Estimated by a model fitted to DFT

When rhombohedral NiS (10-11) covered by cubic ScPd3 (111) is calculated with surrogate r2SCAN+rVV10, the work of separation is 2.51 J/m². We ran surrogate r2SCAN+rVV10 on rhombohedral RbSmSe2 (10-14) covered by zinc-blende ZnTe (110) and found that its work of separation is 0.36 J/m². When R-3m TlErS2(0001) on C2/m Y2Si2O7(110) is calculated with surrogate r2SCAN+rVV10, the work of separation is 0.24 J/m². We ran surrogate r2SCAN+rVV10 on cubic TbNiSb (110) covered by rhombohedral CdCN2 (01-12) and found that its work of separation is 1.16 J/m². When PbFCl-type BaHCl (001) covered by hexagonal Dy (10-11) is calculated with surrogate r2SCAN+rVV10 (remark: this method failed a lab check: work of separation), the work of separation is 0.51 J/m². When rhombohedral KDyS2 (0001) covered by tetragonal VNi3 (101) is calculated with surrogate r2SCAN+rVV10 (remark: this method failed a lab check: work of separation), the work of separation is 0.55 J/m². We ran surrogate r2SCAN+rVV10 on hexagonal Tm (0001) covered by orthorhombic TiSi (110) and found that its work of separation is 2.98 J/m². We ran surrogate r2SCAN+rVV10 on λ-NdBO3 (011) covered by hexagonal Sr (0001) (remark: this method failed a lab check: work of separation) and found that its work of separation is 1.1 J/m².